# Neural-network predictions for real and hypothetical materials (not simulated directly)

crystal  method  remark  density [g/cc]
amorphous Sb$_{44}$S$_{24}$Te$_{22}$Se$_{10}$  ML-r2SCAN+rVV10  a learned potential made the glass  5.15
amorphous Ta$_2$O$_5$-HfO$_2$-Al$_2$O$_3$-ZrO$_2$ (molar ratio 34.8:36.2:10.1:18.8)  ML-r2SCAN+rVV10  a learned potential made the glass  7.42
Fe$_{71}$B$_{19}$Ni$_{10}$ glass  ML-DFT (r2SCAN)  a learned potential made the glass  7.49
amorphous GeO$_2$-ZnO-WO$_3$-In$_2$O$_3$ (molar ratio 45.2:30.1:17.2:7.5)  ML-r2SCAN+rVV10  a learned potential made the glass  5.38